Machine-learning estimates, not calculations

crystal	space group	case	theory	remark	result
monoclinic HfO2	-	one I atom in place of a host O atom directly beside an extra C atom between lattice sites	surrogate HSE06	shallow levels aren't counted	ε(+7/+5) referenced to the valence band edge 0.39 eV
sapphire (Al2O3)	-	nearest-neighbor pair of a Cr interstitial and Y replacing an Al atom	estimated HSE06	shallow levels aren't counted	ε(0/-1) − E_V 7.26 eV
4H-SiC	P63mc	Hf_C-Sc_Si complex	estimated HSE06	-	binding energy when E_F lies at mid-gap 0.86 eV